# Neural-network predictions for materials that may not exist (not simulated directly)

[ML-r2SCAN] NaCaCuCl4 [No. 91]: hole eff. mass = 12 m_0
[ML-r2SCAN+rVV10 with HSE06 band edges] Fe(110) contact to 1L ZrNCl (remark: this method failed a lab check): n-SBH = 0.1 eV